Machine-learning estimates, not calculations

tetragonal CuAu(001)/tetragonal CoGa$_3$(001) junction by ML-r²SCAN+rVV10 -> W$_{sep}$ 3.21 J/m2
C40 NbGe$_2$(10$\bar{1}$0)/δ-Ni$_2$Si(100) junction by ML-r²SCAN+rVV10 -> W$_{sep}$ 3.49 J/m2
film of Au(111) on TaN-terminated ε-Fe2N-type Ta$_2$N(11$\bar{2}$1) by ML-r²SCAN+rVV10 (remark: this method has passed no lab check, and failed one on pairs that react) -> W$_{sep}$ 3.12 J/m2
Pm-3m SrHg(111) on P6222 NbSi2(0001) by ML-r²SCAN+rVV10 -> W$_{sep}$ 1.78 J/m2
α-BiNbO$_4$(110)/hexagonal ZnO(10$\bar{1}$0) junction by ML-r²SCAN+rVV10 -> W$_{sep}$ 0.92 J/m2
Ibam Ba2ZnAs2(010) on F-43m YPtSb(100) by ML-r²SCAN+rVV10 -> W$_{sep}$ 1.3 J/m2
cubic ScAl$_3$(110)/cubic ScPt$_3$(111) junction by ML-r²SCAN+rVV10 -> W$_{sep}$ 3.57 J/m2
P63/mmc Hf(0001) on P-3m1 Ge2As2Te5(0001) by ML-r²SCAN+rVV10 (remark: this method failed a lab check: work of separation) -> W$_{sep}$ 2.09 J/m2
cubic TiC(100)/hexagonal Tc(10$\bar{1}$0) junction by ML-r²SCAN+rVV10 -> W$_{sep}$ 3.64 J/m2
hexagonal Cr$_2$AlC(0001)/cubic Co$_2$MnSi(211) junction by ML-r²SCAN+rVV10 -> W$_{sep}$ 4.93 J/m2
film of Zr(0001) on MnP-type PtSi(111) by ML-r²SCAN+rVV10 (remark: this method has passed no lab check, and failed one on pairs that react) -> W$_{sep}$ 4.2 J/m2
AlB2-type YSi$_2$(11$\bar{2}$0)/tetragonal K$_2$PdCl$_4$(100) junction by ML-r²SCAN+rVV10 (remark: this method failed a lab check: work of separation) -> W$_{sep}$ 0.4 J/m2
L12 VIr$_3$(111)/antifluorite Na$_2$Te(111) junction by ML-r²SCAN+rVV10 (remark: this method failed a lab check: work of separation) -> W$_{sep}$ 0.94 J/m2
cubic Fe$_3$O$_4$(110)/orthorhombic CrB(010) junction by ML-r²SCAN+rVV10 -> W$_{sep}$ 3.78 J/m2
film of Mg(0001) on rutile-type RuO$_2$(110) by ML-r²SCAN+rVV10 (remark: this method has passed no lab check, and failed one on pairs that react) -> W$_{sep}$ 3.27 J/m2
hexagonal MgB$_2$(10$\bar{1}$1)/cubic LaPd$_3$(110) junction by ML-r²SCAN+rVV10 -> W$_{sep}$ 3.04 J/m2
rhombohedral Ni$_3$C(01$\bar{1}$2)/CsCl-type LiTl(110) junction by ML-r²SCAN+rVV10 -> W$_{sep}$ 2.56 J/m2
hexagonal LaCu$_2$(0001)/trigonal Pr$_2$O$_3$(0001) junction by ML-r²SCAN+rVV10 (remark: this method failed a lab check: work of separation) -> W$_{sep}$ 1.24 J/m2
fcc Cu(100)/rhombohedral Cs$_2$O(0001) junction by ML-r²SCAN+rVV10 (remark: this method failed a lab check: work of separation) -> W$_{sep}$ 0.56 J/m2
Pm-3n V3Sn(111) on Pm-3m HoHg(111) by ML-r²SCAN+rVV10 -> W$_{sep}$ 3.03 J/m2
orthorhombic Ag$_3$Sn(100)/cubic CsCl(110) junction by ML-r²SCAN+rVV10 (remark: this method failed a lab check: work of separation) -> W$_{sep}$ 0.4 J/m2
Fm-3m ErAs(100) on C2/m TiO(20-1) by ML-r²SCAN+rVV10 -> W$_{sep}$ 1.93 J/m2
α-MoB(001)/hexagonal ZnO(10$\bar{1}$0) junction by ML-r²SCAN+rVV10 (remark: this method failed a lab check: work of separation) -> W$_{sep}$ 1.68 J/m2
Os(0001) on SiC(10−10) (4H structure) by ML-r²SCAN+rVV10 (remark: this method failed its lab check) -> W$_{sep}$ 3.39 J/m2